Approximate values from a learned model for known or invented materials:

With ML-r²SCAN, we obtain for FeCo₂BP (space group #123) a bulk over shear modulus of 2.0.
Calculations on V₅Mo₃ (space group #123) with ML-r²SCAN yield a bulk over shear modulus of 5.4.
Calculations on CaNiRhGa₂ (space group #119) with ML-r²SCAN yield a bulk over shear modulus of 2.3.
With ML-r²SCAN, we obtain for Na6Li4Mn5F30 (space group I41/acd) a bulk over shear modulus of 1.9.